{"compound": "Fm-3m ZrC(100) on P42/mnm SnO2(100), fit 2", "method": "ML-r2SCAN+rVV10", "interface dipole [eV]": -2.03}
{"compound": "hexagonal GaN (0001)A deposited on cubic PbSe (100)", "method": "ML-r2SCAN+rVV10", "interface dipole [eV]": 0.48}
{"compound": "tetragonal ZrSiS (001) deposited on tetragonal Ba3SiO5 (001)", "method": "ML-r2SCAN+rVV10", "interface dipole [eV]": 2.90}
{"compound": "orthorhombic Sb2S3 (100) deposited on monoclinic HfS3 (001)", "method": "ML-r2SCAN+rVV10", "interface dipole [eV]": 0.11}
{"compound": "Pa-3 CuS2(110) on I-42d CuPN2(110)", "method": "ML-r2SCAN+rVV10", "interface dipole [eV]": 0.06}
{"compound": "hexagonal CuS (0001) deposited on wurtzite-derived Zn2PN3 (100)", "method": "ML-r2SCAN+rVV10", "interface dipole [eV]": -0.41}
{"compound": "P-3m1 CaMg2Bi2(0001) on R-3c AlF3(10-11)", "method": "ML-r2SCAN+rVV10", "interface dipole [eV]": -2.00}
{"compound": "tetragonal Ga2Te5 (101) deposited on monoclinic Ga4GeO8 (20-1)", "method": "ML-r2SCAN+rVV10", "interface dipole [eV]": -0.48}
{"compound": "rhombohedral KDyS2 (0001) deposited on cubic BaSnO3 (100)", "method": "ML-r2SCAN+rVV10", "interface dipole [eV]": -2.52}
{"compound": "trigonal La2O3 (0001) deposited on tetragonal BaCu2O2 (100)", "method": "ML-r2SCAN+rVV10", "interface dipole [eV]": 0.30}
{"compound": "C2/m TaAs2(10-1) on P63/mmc MoTe2(0001)", "method": "ML-r2SCAN+rVV10", "interface dipole [eV]": 0.47}
{"compound": "trigonal Pr2O3 (0001) deposited on chalcopyrite AgGaTe2 (110)", "method": "ML-r2SCAN+rVV10", "interface dipole [eV]": -0.85}
{"compound": "Cmcm CaAg(010) on F-43m GaAs(100), fit 2", "method": "ML-r2SCAN+rVV10", "interface dipole [eV]": -1.98}
{"compound": "rhombohedral Bi2Te3 (0001) deposited on cubic InP (111)B", "method": "ML-r2SCAN+rVV10", "interface dipole [eV]": -0.43}
{"compound": "tetragonal CuGaS2 (110) deposited on rhombohedral Ga7Te10 (01-12)", "method": "ML-r2SCAN+rVV10", "interface dipole [eV]": 0.15}
{"compound": "I-42d AgInSe2(101) on R-3m RbLaO2(10-14)", "method": "ML-r2SCAN+rVV10", "interface dipole [eV]": 1.94}